Output of a DFT surrogate for real and hypothetical materials:

Crystal; Space group; Theory; Surface energy [J/m²]
Ag2Ir4O9Te(100) surface; Fmm2; ML-r2SCAN+rVV10; 1.1